Machine-learning estimates, not calculations

Within surrogate r2SCAN+rVV10, Cu(111) grown on AlSb(111)B (remark: this method failed a lab check: work of separation) is found to have a work of separation of 1.7 J m⁻².
BeSe(111)A grown on hexagonal ZnS(10-10) was studied in surrogate r2SCAN+rVV10, where its work of separation equals 0.7 J m⁻².
Within surrogate r2SCAN+rVV10, NbB(001) grown on ScSb(100) is found to have a work of separation of 2.3 J m⁻².
Within surrogate r2SCAN+rVV10, ScF₃(110) grown on perovskite CaSnO₃(100) is found to have a work of separation of 2.5 J m⁻².
Within surrogate r2SCAN+rVV10, Os(0001) deposited on S-terminated 211 MAX-structured Ti₂SC(0001) (remark: this method has passed no lab check, and failed one on pairs that react) is found to have a work of separation of 2.5 J m⁻².
Within surrogate r2SCAN+rVV10, Ir₂Si(100) grown on Sn(110) is found to have a work of separation of 3 J m⁻².
P-31m SrSb2O6(11-20) on P63/mmc LiO(0001) was studied in surrogate r2SCAN+rVV10, where its work of separation equals 1 J m⁻².
Within surrogate r2SCAN+rVV10, P-31c Ti6O(0001) on Fm-3m Pt(111) is found to have a work of separation of 6.4 J m⁻².
Within surrogate r2SCAN+rVV10, Ni(111) grown on Hf(0001) is found to have a work of separation of 5 J m⁻².
ThSiO₄(110) grown on ZrGeO₄(001) was studied in surrogate r2SCAN+rVV10, where its work of separation equals 1.5 J m⁻².
Within surrogate r2SCAN+rVV10, Cu₃Al(021) grown on Ag(111) is found to have a work of separation of 2.5 J m⁻².
Ta(110) deposited on Ca-terminated orthorhombic perovskite-structured CaZrO₃(010) was studied in surrogate r2SCAN+rVV10 (remark: this method failed a lab check: a work of adhesion's change between two substrates), where its work of separation equals 1.7 J m⁻².
Os(0001) deposited on α-MoB-structured WB(110) was studied in surrogate r2SCAN+rVV10 (remark: this method has passed no lab check, and failed one on pairs that react), where its work of separation equals 4.7 J m⁻².
Within surrogate r2SCAN+rVV10, SrRuO₃(010) grown on Cu₂ZnGeSe₄(001) (remark: this method failed a lab check: work of separation) is found to have a work of separation of 1.3 J m⁻².
Within surrogate r2SCAN+rVV10, Fm-3m Pd(111) on R-3c Fe2O3(0001) (remark: this method failed a lab check: work of separation) is found to have a work of separation of 2.1 J m⁻².
Within surrogate r2SCAN+rVV10, CuAu(101) deposited on bixbyite-structured Y₂O₃(110) (remark: this method failed a lab check: a work of adhesion's change between two substrates) is found to have a work of separation of 1 J m⁻².